Surrogate-model predictions

Task: estimate the surrogate HSE06 result for the Ta-on-Zr substitution immediately neighbouring Cu at an interstitial site in monoclinic ZrO2 (P21/c).
Answer: charge-neutral pair binding energy 0.62 eV

Task: estimate the ML-predicted HSE06 result for As on W's site next to La on W's site in 2H-WS2 (P63/mmc) (remark: shallow levels aren't counted).
Answer: ε(0/-1) referenced to the valence band edge 0.51 eV

Q: What does ML-HSE06 give for an extra Cu atom between lattice sites and one Na atom in place of a host Hf atom on neighbouring sites in monoclinic HfO2 (P21/c)?
A: The binding energy for E_F pinned at the conduction band's bottom is 0.05 eV.

Q: What does estimated HSE06 give for a complex of a Br_O substitution and gallium on the aluminum site in α-Al2O3 (remark: shallow levels aren't counted)?
A: The +2/+1 level relative to the VBM is 0.29 eV.

Task: estimate the surrogate HSE06 result for the 1NN complex of a single Se atom replacing O with the Zn-on-Be substitution in wurtzite BeO (remark: shallow levels aren't counted).
Answer: ε(0/-2) − E_V 8.03 eV

Q: What does ML-predicted HSE06 give for Ge on the Al site paired with Mg in place of one Al atom in rhombohedral LaAlO3?
A: The binding energy (positive if they attract) (Ge_Al(+1) + Mg_Al(0) → Ge_Al–Mg_Al(+1)) is 0.11 eV.

Q: What does surrogate HSE06 give for a defect pair of vanadium at an interstitial site and a carbon interstitial in cubic diamond (carbon) (remark: shallow levels aren't counted)?
A: The transition level above valence band (+1/0) is 2.84 eV.

Task: estimate the estimated HSE06 result for O hopping via vacancies in SiC (F-43m) (3C, on C's site, paired with a vacancy of C, charge 0).
Answer: activation energy for migration 4.2 eV

Q: What does ML-estimated HSE06 give for the Cl_Ge substitutional defect paired with K at an interstitial site at nearest-neighbour distance in diamond-cubic Ge?
A: The binding energy of the complex formed via Cl_Ge(0) + K_i(+1) → Cl_Ge–K_i(+1) is 0.79 eV.

Q: What does ML-HSE06 give for substitutional zinc on the gallium sublattice beside strontium in place of one gallium atom in β-Ga2O3 (remark: shallow levels aren't counted)?
A: The energy of the -1/-2 transition above the valence band top is 1.63 eV.

Task: estimate the ML-HSE06 result for the nearest-neighbour configuration of a single N atom replacing O and an extra Mn atom between lattice sites in bixbyite In2O3 (Ia-3) (remark: shallow levels aren't counted).
Answer: thermodynamic charge transition level (+2/+1) from the valence band 1.97 eV

Q: What does ML-HSE06 give for a single Ti atom replacing Mo adjacent to one Y atom in place of a host Mo atom in bulk 2H-MoS2 (remark: shallow levels aren't counted)?
A: The -1/-2 level, VBM-referenced is 0.56 eV.

Q: What does ML-HSE06 give for the 1NN complex of the Mg_Si substitutional defect with the H_i defect in c-Si?
A: The Fermi-level-dependent binding energy at mid-gap is 1.74 eV.

Task: estimate the estimated HSE06 result for a Ti_Al substitution beside iron substituting for aluminum in wurtzite AlN (remark: shallow levels aren't counted).
Answer: 0/-1 level, VBM-referenced 4.06 eV

Q: What does ML-estimated HSE06 give for Zr hopping via vacancies in AlAs (F-43m) (zinc-blende, on Al's site, paired with a vacancy of Al, charge -2)?
A: The migration barrier is 2 eV.

Task: estimate the ML-predicted HSE06 result for one Na atom in an interstitial position in the first coordination shell of Si substituting for Cu in Cu2O (Pn-3m) (remark: shallow levels aren't counted).
Answer: thermodynamic charge transition level (+2/+1) from the valence band 0.87 eV

Q: What does surrogate HSE06 give for the 1NN complex of Mn at an interstitial site with the Fe-on-Ga substitution in wurtzite GaN (P63mc)?
A: The binding energy associated with Fe_Ga(0) + Mn_i(+1) → Fe_Ga–Mn_i(+1) is 0.99 eV.

Task: estimate the surrogate HSE06 result for Al occupying one Hf site and an extra Li atom between lattice sites side by side in HfZrO4 (Pc) (an ordered alloy) (remark: shallow levels aren't counted).
Answer: E(+1/0) − E_VBM 0.73 eV

Task: estimate the estimated r2SCAN result for P hopping via vacancies in GaAs (F-43m) (zinc-blende, on As's site, paired with a vacancy of As, charge +3).
Answer: hopping barrier for long-range diffusion 2.01 eV

Task: estimate the ML-predicted HSE06 result for Li on Si's site next to Li on Si's site in β-Si3N4.
Answer: charge-conserving binding energy for Li_Si(-2) + Li_Si(-1) → Li_Si–Li_Si(-3) 0.04 eV

Q: What does ML-estimated HSE06 give for an I_O substitution next to a La_Mg substitution in rock-salt MgO (remark: shallow levels aren't counted)?
A: The E_C − ε(+3/+2) is 6.43 eV.

Q: What does ML-estimated r2SCAN give for F substituting Co and migrating via a Co vacancy in hcp Co?
A: The activation energy for migration is 0.77 eV.

Task: estimate the ML-HSE06 result for a single Li atom replacing Ga paired with one As atom in place of a host Ga atom at nearest-neighbour distance in InGaZnO4 (P2/m) (an ordered alloy).
Answer: pair binding energy (As_Ga(+2) + Li_Ga(0) → As_Ga–Li_Ga(+2)) 0.49 eV

Q: What does surrogate r2SCAN give for Se migration by the vacancy mechanism in GaP (F-43m) (zinc-blende, on P's site, paired with a vacancy of P, charge -2)?
A: The hopping barrier for long-range diffusion is 3.08 eV.

Q: What does ML-estimated HSE06 give for the nearest-neighbour pair of the Si_O substitutional defect and the F-on-O substitution in zircon-type HfSiO4 (remark: shallow levels aren't counted)?
A: The position of the +1/-1 level above the VBM is 3.61 eV.

Task: estimate the ML-estimated HSE06 result for a nearest-neighbor pair of interstitial hydrogen and arsenic replacing a nitrogen atom in cubic BN.
Answer: binding energy when E_F lies at the valence band's top -0.38 eV

Task: estimate the estimated HSE06 result for substitutional Ca on the Sc site adjacent to one Ti atom in place of a host Sc atom in cubic Sc2O3 (Ia-3) (remark: shallow levels aren't counted).
Answer: 0/-1 level, VBM-referenced 4.3 eV

Task: estimate the ML-estimated HSE06 result for the Ag_Sn-S_O pair in cassiterite (SnO2).
Answer: binding energy, neutral complex from neutral partners 3.25 eV

Task: estimate the ML-predicted HSE06 result for the nearest-neighbour pair of As on the In sublattice and one Sb atom in place of a host In atom in zinc-blende InP.
Answer: pair binding energy (As_In(+1) + Sb_In(+1) → As_In–Sb_In(+2)) 0.3 eV

Q: What does surrogate r2SCAN give for Cu_int with charge 0 in zinc-blende BAs?
A: The migration enthalpy is 1.07 eV.

Q: What does ML-predicted HSE06 give for the Si-on-O substitution adjacent to N at a site normally held by O in cubic Y2O3 (Ia-3)?
A: The pair binding energy (N_O(-1) + Si_O(0) → N_O–Si_O(-1)) is 1.06 eV.

Q: What does estimated HSE06 give for a Nb_La substitution beside Cd substituting for La in hexagonal La2O3?
A: The pair binding energy for a Fermi level at the conduction band's bottom is -0.12 eV.